Predictions of a model fitted to DFT for real and hypothetical materials (not calculations).

Calculations on a Se_Bi center in Bi₃Ir₈Sb₅Se₆S₂ [#146] (Δμ at the growth limit of lowest defect ΔHf) with ML-r²SCAN with HSE06 band edges (remark: further charges may be stable) yield a midgap formation energy of 0.67 eV.

With ML-r2SCAN meta-GGA, we obtain for a largely disordered RuTl/a-HfO₂ stack (remark: a learned potential made the glass; this method failed a lab check) a gate electrode EWF of 4.17 eV.

Calculations on CaAgBiCl₆ [#163] with ML-r²SCAN+rVV10 yield a valence-band hole effective mass of 4.2 m_0.

Calculations on the (10-1) surface of Mg7CdZn16S24 [Pm] with ML-r2SCAN meta-GGA yield a surface energy γ of 0.53 J/m^2.

Calculations on an Al_Zn center in ordered Cd₀.₅Zn₀.₅Se [#115] with ML-HSE06 hybrid DFT (remark: further charges may be stable) yield a (1+/0) defect level above the top of the valence band of 1.84 eV.

With ML-r2SCAN meta-GGA, we obtain for the (0001) surface of Y₂NbC₂ [#164] an E_vac − EF of 3.89 eV.

With ML-r²SCAN with HSE06 band edges, we obtain for W on Sc's site in Sc2O2S [P63/mmc] (remark: further charges may be stable) a (0/1-) defect level above the top of the valence band of 2.92 eV.

Calculations on a-Ge₁₆S₅₂Se₃₂ with ML-r²SCAN with HSE06's shift (remark: a learned potential made the glass; this method failed a lab check) yield a predicted optical gap E_opt from Tauc extrapolation of 2.05 eV.